Estimated by a model fitted to DFT

Compound & Method & Remark & Work of separation W$_{sep}$ [J/m²] \\
\hline
ZrSi2-type HfGe$_{2}$(021)/antifluorite K$_{2}$Te(110) interface & surrogate r2SCAN+rVV10 & this method failed a lab check: work of separation & 0.56 \\
rutile-type TiO$_{2}$(101)–Pt$_{3}$Sn(111) interface & surrogate r2SCAN+rVV10 & this method failed a lab check: a work of adhesion's change between two substrates & 0.91 \\